Estimates for ideal, clean interfaces

* CuAu (101) in contact with B-terminated aluminium diboride-structured aluminum diboride (0001): ML-r2SCAN+rVV10 (remark: this method has passed no lab check, and failed one on pairs that react) work of separation W_sep 2.35 J/m2
* terbium arsenide (100)/dicalcium silicide (011) interface: ML-r2SCAN+rVV10 (remark: this method failed a lab check: work of separation) work of separation W_sep 1.1 J/m2
* Sr₃As₄ (010)/potassium niobate (010) interface: ML-r2SCAN+rVV10 work of separation W_sep 1.01 J/m2
* rhenium (0001) in contact with fluorite-structured lead fluoride (111): ML-r2SCAN+rVV10 (remark: this method failed a lab check: a work of adhesion's change between two substrates) work of separation W_sep 0.93 J/m2
* lead(II) oxide (100)/CaIn₂P₂ (0001) interface: ML-r2SCAN+rVV10 work of separation W_sep 0.52 J/m2
* Ga(010) on MgB-ended MgB2(10−14) (aluminium diboride structure): ML-r2SCAN+rVV10 (remark: this method has passed no lab check, and failed one on pairs that react) work of separation W_sep 2.05 J/m2
* Nb₂AlC (0001)/nickel monosilicide (011) interface: ML-r2SCAN+rVV10 work of separation W_sep 4.83 J/m2
* Hf₃Si₂ (110)/NbIr (101) interface: ML-r2SCAN+rVV10 work of separation W_sep 4.58 J/m2
* Co₂FeAl (111)/potassium hydride (100) interface: ML-r2SCAN+rVV10 (remark: this method failed a lab check: work of separation) work of separation W_sep 1.06 J/m2
* ScPt₃ (110)/barium magnesium niobate (11-20) interface: ML-r2SCAN+rVV10 (remark: this method failed a lab check: work of separation) work of separation W_sep 1.67 J/m2
* strontium sulfide (100)/Bi₂Te₂S (0001) interface: ML-r2SCAN+rVV10 work of separation W_sep 0.34 J/m2
* lithium bromide (110)/lithium zinc phosphide (110) interface: ML-r2SCAN+rVV10 work of separation W_sep 0.76 J/m2